Estimated by a model fitted to DFT

Q: What does estimated r²SCAN+rVV10 give for YNi₂(110) (Fd3̄m) on a SrMoO₄(112) (I4₁/a) substrate (remark: this method failed a lab check: work of separation)?
A: The ideal work of separation (W_sep) is 1.5 J m-2.

Q: What does estimated r²SCAN+rVV10 give for CoB(001) (Pnma) on a Cu(100) (Fm3̄m) substrate?
A: The ideal work of separation (W_sep) is 3.7 J m-2.

Task: estimate the estimated r²SCAN+rVV10 result for Fd-3m ZrW2(110) on Cmcm NbB(111).
Answer: ideal work of separation (W_sep) 6 J m-2

Q: What does estimated r²SCAN+rVV10 give for HoTl(110) (Pm3̄m) on a SrSi₆N₈(110) (Imm2) substrate (remark: this method failed a lab check: work of separation)?
A: The ideal work of separation (W_sep) is 2.7 J m-2.

Q: What does estimated r²SCAN+rVV10 give for Fm-3m Rh(111) on Fm-3m BaS(100) (remark: this method failed a lab check: work of separation)?
A: The ideal work of separation (W_sep) is 1.4 J m-2.

Q: What does estimated r²SCAN+rVV10 give for Pt(100) (Fm3̄m) on a SrMg₂Sb₂(101̄1) (P3̄m1) substrate (remark: this method failed a lab check: work of separation)?
A: The ideal work of separation (W_sep) is 2.5 J m-2.

Q: What does estimated r²SCAN+rVV10 give for CoO(100) (Fm3̄m) on a SiC₂N₄(100) (Pn3̄m) substrate?
A: The ideal work of separation (W_sep) is 1.2 J m-2.

Task: estimate the estimated r²SCAN+rVV10 result for Pm-3n V3Ge(111) on Fm-3m Li2O(111) (remark: this method failed a lab check: work of separation).
Answer: ideal work of separation (W_sep) 1.7 J m-2

Task: estimate the estimated r²SCAN+rVV10 result for PdSb₂(110) (Pa3̄) on a BAsO₄(100) (I4̄) substrate (remark: this method failed a lab check: work of separation).
Answer: ideal work of separation (W_sep) 0.6 J m-2

Q: What does estimated r²SCAN+rVV10 give for P63/m Si3N4(0001) on R-3m KLaO2(0001)?
A: The ideal work of separation (W_sep) is 1.3 J m-2.

Q: What does estimated r²SCAN+rVV10 give for ZrC(100) (Fm3̄m) on a PtIn₂(111) (Fm3̄m) substrate?
A: The ideal work of separation (W_sep) is 1.4 J m-2.

Q: What does estimated r²SCAN+rVV10 give for Nb₂B₃(010) (Cmcm) on a HfO₂(100) (Pca2₁) substrate (remark: this method failed a lab check: work of separation)?
A: The ideal work of separation (W_sep) is 2.3 J m-2.

Q: What does estimated r²SCAN+rVV10 give for Mo₂N(100) (I4₁/amd) on a NdGa₂(101̄1) (P6/mmm) substrate?
A: The ideal work of separation (W_sep) is 2.6 J m-2.

Q: What does estimated r²SCAN+rVV10 give for NbSe₃(101̄) (P2₁/m) on a Mo(110) (Im3̄m) substrate?
A: The ideal work of separation (W_sep) is 1.8 J m-2.

Task: estimate the estimated r²SCAN+rVV10 result for ThN(100) (Fm3̄m) on a Co₂B(211) (I4/mcm) substrate.
Answer: ideal work of separation (W_sep) 3.3 J m-2

Task: estimate the estimated r²SCAN+rVV10 result for ThTe(111) (Pm3̄m) on a Mg₃Sb₂(0001) (P3̄m1) substrate (remark: this method failed a lab check: work of separation).
Answer: ideal work of separation (W_sep) 1.5 J m-2

Q: What does estimated r²SCAN+rVV10 give for Cmcm NbB(001) on Fm-3m Th(111)?
A: The ideal work of separation (W_sep) is 3.4 J m-2.

Task: estimate the estimated r²SCAN+rVV10 result for YSi(111) (Cmcm) on a SrPd₅(101̄0) (P6/mmm) substrate.
Answer: ideal work of separation (W_sep) 3.8 J m-2

Q: What does estimated r²SCAN+rVV10 give for Pnma TiSi(001) on P-62m CaAgAs(10-10) (remark: this method failed a lab check: work of separation)?
A: The ideal work of separation (W_sep) is 1.8 J m-2.

Q: What does estimated r²SCAN+rVV10 give for Zr₃AlN(001) (Cmcm) on a Ba₂CaWO₆(112) (I4/m) substrate (remark: this method failed a lab check: work of separation)?
A: The ideal work of separation (W_sep) is 2 J m-2.

Q: What does estimated r²SCAN+rVV10 give for Fd-3m LiZn(110) on R-3m PdCoO2(01-12)?
A: The ideal work of separation (W_sep) is 2.7 J m-2.

Q: What does estimated r²SCAN+rVV10 give for P63/mmc V2GaC(0001) on P4/mmm FePt(001)?
A: The ideal work of separation (W_sep) is 5.6 J m-2.

Task: estimate the estimated r²SCAN+rVV10 result for RbHoO₂(101̄4) (R3̄m) on an InNbO₄(110) (P2/c) substrate.
Answer: ideal work of separation (W_sep) 1.3 J m-2

Q: What does estimated r²SCAN+rVV10 give for CuAl(001) (C2/m) on an IrAs₃(100) (Im3̄) substrate (remark: this method failed a lab check: work of separation)?
A: The ideal work of separation (W_sep) is 2.1 J m-2.